## RbGa3S5 (P2_1/c)
ML-r2SCAN results
total integrated IR intensity: 2195 km/mol

## Cs2CdBi2Sb4 (I4_122)
ML-r2SCAN results
total integrated IR intensity: 913 km/mol

## Ba4RhVO8 (Cmmm)
ML-r2SCAN results
total integrated IR intensity: 15926 km/mol

## PbSeO3 (Imm2)
ML-r2SCAN results
total integrated IR intensity: 3469 km/mol

## AlF3 (R-3c)
ML-r2SCAN results
total integrated IR intensity: 1442 km/mol

## Na2Tb2TiI8 (C2/m)
ML-r²SCAN+U and HSE06 results
total integrated IR intensity: 1273 km/mol

## Na2RaCoV2O8 (P-3)
ML-r²SCAN+U and HSE06 results
total integrated IR intensity: 9185 km/mol

## RbH (Fm-3m)
ML-r2SCAN results
total integrated IR intensity: 3007 km/mol

## CaTaAlO5 (Fd-3m)
ML-r2SCAN results
total integrated IR intensity: 8902 km/mol

## Ta4W7O31 (Cm)
ML-r2SCAN results
total integrated IR intensity: 48618 km/mol

## MgZnTe2N4 (C2/m)
ML-r²SCAN+U and HSE06 results
total integrated IR intensity: 6815 km/mol

## Sr6Sc3Al5In2O21 (Cmc2_1)
ML-r2SCAN results
total integrated IR intensity: 24809 km/mol